Output of a DFT surrogate:

Be2Ca4Ge3Se12 (space group R-3, rhombohedral)
functional: ML-r2SCAN
compression modulus: 38 GPa

CaCd2ZnTe4 (space group I-4)
functional: ML-r²SCAN+rVV10
effective mass of holes: 1.0 m_e

lutetium rhodium germanide Lu2RhGe6 (space group C2/m, monoclinic)
functional: ML-r2SCAN
estimated band gap: 0.0 eV

melt-quenched amorphous Ge–As–Sb–Te (14 at.% Ge, 36 at.% As, 12 at.% Sb and 38 at.% Te)
functional: ML-r²SCAN+rVV10
remark: a learned potential made the glass
density: 5.4 g/cm^3

potassium copper platinum selenide KCuPtSe3 (space group Cmcm, orthorhombic)
functional: ML-r2SCAN
G: 18 GPa

As2S7OF (space group P2_1/c, monoclinic)
functional: ML-r²SCAN+rVV10
G: 7 GPa

GaSb/Cd0.5625Mg0.4375S on GaSb(001)
functional: ML-HSE06 + spin-orbit coupling
remark: this method failed a lab check
conduction band step from GaSb to Cd0.5625Mg0.4375S: -0.2 eV

titanium oxide TiO7 (space group P4/mmm, tetragonal)
functional: ML-r2SCAN
formation enthalpy: -1.0 eV/atom

Ti-Fe-In compound Ti3Fe2In2 (space group R-3m, rhombohedral)
functional: ML-r2SCAN
estimated band gap: 0.0 eV

Ge(100)/MnCu2Al interface
functional: ML-r²SCAN with HSE06 band edges
remark: this method failed a lab check
E_c − E_F at the interface: 0.5 eV

cadmium beryllium selenide Cd4BeSe5 (space group I-4, tetragonal), (132) facet
functional: ML-r²SCAN+rVV10
surface energy σ: 0.5 J/m²

CsIO3 (space group R3m), (10-11) surface
functional: ML-r²SCAN+rVV10
ionization energy: 5.6 eV

TiAlGaSrO6(01-15) surface (space group R3, rhombohedral)
functional: ML-r2SCAN
surface energy σ: 1.2 J/m²

strontium manganese phosphide SrMn2P2 (space group Pnma, orthorhombic), (001) facet
functional: ML-r2SCAN
ionization energy: 3.4 eV

Gd3BiO3(100) (C2/m)/Ba3P2O8(0001) (R-3m) junction
functional: ML-r²SCAN+rVV10 with HSE06 band edges
remark: 4f levels left out
valence band step from Ba3P2O8 to Gd3BiO3: 5.4 eV

ZrGeO4(001) (I4_1/a)/GdAlO3(100) (Pnma) junction, fit 2
functional: ML-r²SCAN+rVV10 with HSE06 band edges
remark: 4f levels left out
valence band step from GdAlO3 to ZrGeO4: -0.2 eV

melt-quenched amorphous MgSiZrOx (Mg:Si:Zr = 42:34:24)
functional: ML-r2SCAN
remark: a learned potential made the glass
static dielectric constant: 11

NaTaO3/NaSbO3 heterostructure, strained to Ba0.5Sr0.5TiO3 (001)
functional: an ML model of a dielectric-dependent hybrid + spin-orbit coupling
remark: this method failed a lab check
valence band step from NaSbO3 to NaTaO3: 0.4 eV

amorphous Y84Hf11Ti5 oxynitride with 44% N
functional: ML-r²SCAN with HSE06's shift
remark: a learned potential made the glass; this method failed a lab check
estimated optical band gap (Tauc): 3.1 eV

TlCaBa3Cl2F15 (space group P1, triclinic)
functional: ML-r2SCAN
effective mass of holes: 17 m_e

sodium magnesium fluoride(11-20) surface (space group R3c, rhombohedral)
functional: ML-r2SCAN
surface energy σ: 0.9 J/m²

LaAgZn (space group Pnma), Ag and Zn on each other's sites, charge: 0
functional: ML-r2SCAN
E_f (close antisite pair): 0.0 eV

C9H6CoN8O2 (space group C2, monoclinic)
functional: ML-HSE06 with spin-orbit coupling where it matters, over all directions
CBM effective mass: 11 m_e

amorphous Ge44Zr37Pd19 oxide
functional: ML-r²SCAN+rVV10
remark: a learned potential made the glass
elastic modulus: 84 GPa

β-Al0.75In0.25GaO3/β-Al0.75Ga1.25O3 on β-Al0.5Ga1.5O3(001)
functional: an ML model of a dielectric-dependent hybrid + spin-orbit coupling
remark: this method failed a lab check
conduction band step from β-Al0.75In0.25GaO3 to β-Al0.75Ga1.25O3: 0.2 eV

scandium nickel cobalt oxide Sc2NiCoO6 (space group R-3, rhombohedral)
functional: ML-r²SCAN+U
remark: without LO-TO splitting
highest Γ-point phonon frequency: 636 cm⁻¹

diopside-type MgCaGe2O6, Mn-for-Ca substitution (Mn_Ca)
functional: ML-HSE06
remark: further charges may be stable
charge-state transition level (+/0) referenced to the VBM: 2.1 eV

Cs-Ba-Bi compound Cs2Ba3Bi4 (space group P2_1/c, monoclinic), (010) facet
functional: ML-r²SCAN+rVV10
ionization energy: 2.6 eV

Sr4Sb2O (space group I4/mmm, tetragonal), N-for-O substitution (N_O)
functional: ML-HSE06
remark: further charges may be stable
acceptor ionization energy (0/-): 0.2 eV

melt-quenched amorphous ZrYAlNbOx (Zr:Y:Al:Nb = 59:23:9:9)
functional: ML-r²SCAN with HSE06's shift
remark: a learned potential made the glass; this method failed a lab check
estimated optical band gap (Tauc): 4.7 eV

MgCl2(0001) (P-3m1) on top of Cs2ZrCl6(110) (Fm-3m), fit 2
functional: ML-r²SCAN+rVV10
remark: this method failed a lab check
interfacial work of separation: 0.1 J/m²

a-Fe–Ta–B (58 at.% Fe, 12 at.% Ta and 30 at.% B)
functional: ML-r2SCAN
remark: a learned potential made the glass; the modulus is about 15% above a fully relaxed glass's
elastic modulus: 202 GPa